Estimates, from a fitted model

# ML-estimated bulk modulus [GPa]; ML-estimated atomic volume [Å³/atom]; ML-estimated ΔH_f [eV/atom]; ML-estimated total thermal conductivity [W/(cm K)]; ML-estimated modulus of rigidity [GPa]
CrNbAlC = 168, 12.72, -0.37, 0.236, 113
Si₄Ni₅ = 182, 11.73, -0.48, 0.183, 81
SrLiFeF6 = 51, 13.29, -3.3, 0.0252, 23.0
GdSi3Ni7 = 171, 12.72, -0.59, 0.127, 73
Mg2N = 84, 14.32, -0.71, 0.60, 43.3
TiY₂ = 52, 27.3, -0.04, 0.093, 25.8
Be₂IrO₄ = 213, 8.93, -2.1, 0.134, 90
BaGaBO₄ = 80, 14.07, -2.8, 0.0290, 34.5
SbNMoO₈ = 28.4, 14.80, -1.2, 0.0202, 17.6
WCd = 150, 18.09, 0.29, 0.345, 67
cubic Ga₇Fe₃ (Im-3m) = 115, 14.91, -0.18, 0.0430, 64
PrNiSi₂ = 113, 17.30, -0.8, 0.244, 70
Ca₂PtCl₂O₅ = 47.2, 16.13, -1.8, 0.0271, 23.4
Fe(AlS₂)₂ = 59, 19.05, -1.2, 0.0280, 29.7
RuO₀.₀₃S₁.₉₂ = 192, 14.59, -0.70, 0.174, 131
V₀.₉₁W₀.₀₉O₂ = 185, 10.48, -2.5, 0.0299, 75
Fe₄V₂O₉ = 149, 10.96, -2.0, 0.0411, 52
Y2ScB6C3 = 157, 10.53, -0.61, 0.285, 115
cubic Ca₂Ir₄O (Fd-3m) = 189, 15.99, -0.9, 0.110, 77
Co₂SbTe₂ = 72, 20.2, -0.22, 0.069, 39.0
ZrSnS = 110, 20.2, -1.3, 0.201, 61
Ta₄GeB₂ = 252, 13.62, -0.65, 0.276, 165
Sr₀.₂Ba₀.₈CeO₃ = 108, 16.70, -3.5, 0.0274, 54
Zn₂FeH₆ = 73, 7.32, -0.03, 0.0220, 40.2
ZrMoDy = 84, 22.8, -0.06, 0.133, 29.4
Al₁.₁Pt₂.₉ = 245, 14.57, -0.75, 0.220, 92
TaNbZrTi = 123, 19.27, -0.03, 0.159, 29.9
Mn₂.₉₅Co₀.₀₅B₄ = 222, 8.21, -0.39, 0.244, 146
hexagonal Ba₁₀(PO₄)₆(OH)₂ (P6₃/m) = 69, 15.62, -3.1, 0.0181, 30.1
ZrTi₂ = 98, 19.58, -0.04, 0.163, 36.1
EuSn2Si2 (I4/mmm) = 58, 24.0, -0.40, 0.140, 29.8
tetragonal GePt₅P (P4/mmm) = 222, 14.90, -0.40, 0.139, 53